Surrogate-model predictions

theta-Al2O3 [C2/m], Cd on Al's site next to Si on Al's site / ML-predicted HSE06 / energy released by the reaction Cd_Al(-1) + Si_Al(-1) → Cd_Al–Si_Al(-2) 0.09 eV
alpha-quartz SiO2, complex of the F_i defect and the Sc-on-Si substitution at nearest-neighbour separation / ML-predicted HSE06 (remark: shallow levels aren't counted) / transition level above valence band (-1/-2) 3.43 eV
zinc-blende ZnS [F-43m], Al on Zn's site next to interstitial vanadium (V, which isn't a vacancy) / ML-DFT-HSE06 (remark: shallow levels aren't counted) / transition level ε(1+/0) measured from the VBM 2.67 eV
beta-Si3N4, Li replacing a Si atom paired with an extra, interstitial C atom / estimated HSE06 / binding energy associated with Li_Si(0) + C_i(+1) → Li_Si–C_i(+1) 4.25 eV
wurtzite BeO, F on O's site next to Ta on Be's site / ML-predicted HSE06 / reaction energy gain for F_O(-1) + Ta_Be(0) → F_O–Ta_Be(-1) 3.36 eV
rhombohedral LiO3Ta, migration of the vanadium interstitial, charge state +2 / ML-DFT (r2SCAN) / migration barrier 2.37 eV
h-BN, B on N's site next to Li on B's site / ML-estimated HSE06 (remark: shallow levels aren't counted) / location of ε(0/-1) above the valence band edge 3.28 eV
monoclinic ZrO2 [P21/c], nearest-neighbor pair of substitutional Zn on the Zr sublattice and Al on the Zr site / ML-predicted HSE06 / binding energy associated with Al_Zr(+1) + Zn_Zr(+1) → Al_Zr–Zn_Zr(+2) 1.01 eV